Estimates for ideal, clean interfaces

* film of VIr3(100) (Pm-3m) on Ga(001) (Cmce): ML-estimated r2SCAN+rVV10 work of separation 4.28 J/m²
* film of MoSi2(001) (I4/mmm) on LaNi2(111) (Fd-3m): ML-estimated r2SCAN+rVV10 work of separation 2.96 J/m²
* film of HfW2(100) (Fd-3m) on SrTiO3(110) (Pm-3m): ML-estimated r2SCAN+rVV10 (remark: this method failed a lab check: work of separation) work of separation 2.32 J/m²
* film of AlP(110) (F-43m) on ZnSnP2(110) (I-42d): ML-estimated r2SCAN+rVV10 work of separation 2.07 J/m²
* film of MgAg(110) (Pm-3m) on TaSi2(10-10) (P6422): ML-estimated r2SCAN+rVV10 work of separation 2.24 J/m²
* film of In(110) (I4/mmm) on SrMg2Bi2(10-11) (P-3m1): ML-estimated r2SCAN+rVV10 (remark: this method failed a lab check: work of separation) work of separation 0.61 J/m²
* film of Ta(100) (Im-3m) on ZrO2(110) (P21/c): ML-estimated r2SCAN+rVV10 (remark: this method failed a lab check: work of separation) work of separation 2.2 J/m²
* film of TaS2(0001) (P63/mmc) on K3OI(100) (Pm-3m): ML-estimated r2SCAN+rVV10 (remark: this method failed a lab check: work of separation) work of separation 0.79 J/m²
* film of Pt2Ge(10-11) (P-62m) on ZrIr3(110) (Pm-3m): ML-estimated r2SCAN+rVV10 work of separation 3.95 J/m²
* film of Ta4N5(001) (I4/m) on KAlF4(001) (P4/mbm): ML-estimated r2SCAN+rVV10 (remark: this method failed a lab check: work of separation) work of separation 0.44 J/m²
* Be(0001)/Mo2N(101) interface: ML-estimated r2SCAN+rVV10 (remark: this method has passed no lab check, and failed one on pairs that react) work of separation 3.44 J/m²
* film of W2C(101) (Pbcn) on Ar(111) (Fm-3m): ML-estimated r2SCAN+rVV10 (remark: this method failed a lab check: work of separation) work of separation 0.21 J/m²
* film of Cu3Au(111) (Pm-3m) on Fe(111) (Im-3m): ML-estimated r2SCAN+rVV10 work of separation 3.07 J/m²
* Cu3Au(111)/SrF2(111) interface: ML-estimated r2SCAN+rVV10 (remark: this method failed a lab check: a work of adhesion's change between two substrates) work of separation 0.48 J/m²
* film of YbSi2(10-11) (P6/mmm) on Ru5Si3(110) (Pbam): ML-estimated r2SCAN+rVV10 work of separation 3.76 J/m²
* film of Pd(100) (Fm-3m) on In(110) (I4/mmm): ML-estimated r2SCAN+rVV10 work of separation 3.51 J/m²
* In(101)/BiOCl(001) interface: ML-estimated r2SCAN+rVV10 (remark: this method failed a lab check: a work of adhesion's change between two substrates) work of separation 0.35 J/m²
* film of ScAl3(110) (Pm-3m) on CoGa(110) (Pm-3m): ML-estimated r2SCAN+rVV10 work of separation 3.3 J/m²
* film of Ti(10-10) (P63/mmc) on BiOI(001) (P4/nmm): ML-estimated r2SCAN+rVV10 (remark: this method failed a lab check: work of separation) work of separation 0.98 J/m²
* Be(0001)/BeAl2O4(101) interface: ML-estimated r2SCAN+rVV10 (remark: this method failed a lab check: a work of adhesion's change between two substrates) work of separation 1.16 J/m²
* film of SrTiO3(100) (Pm-3m) on Si(110) (Fd-3m): ML-estimated r2SCAN+rVV10 work of separation 1.48 J/m²
* Pm-3m Sc3InN(110) on P21/c MoO2(10-1): ML-estimated r2SCAN+rVV10 work of separation 2.68 J/m²
* film of WB2(0001) (P63/mmc) on W2C(010) (Pbcn): ML-estimated r2SCAN+rVV10 work of separation 5.88 J/m²
* film of ScSe(100) (Fm-3m) on SrAl4O7(110) (C2/c): ML-estimated r2SCAN+rVV10 (remark: this method failed a lab check: work of separation) work of separation 1.47 J/m²